Machine-learning estimates, not calculations

Calculations on the Te_As-H_i pair in CuAu-I ordered InGaAs2 (P-4m2) (an ordered alloy) with ML-predicted HSE06 (remark: shallow levels aren't counted) yield a +2/0 charge-state transition energy above the VBM of 0.54 eV.
With surrogate HSE06, we obtain for S replacing an O atom paired with Y substituting for Hf in monoclinic HfO2 a defect-pair binding energy for S_O(+6) + Y_Hf(-1) → S_O–Y_Hf(+5) of 1.65 eV.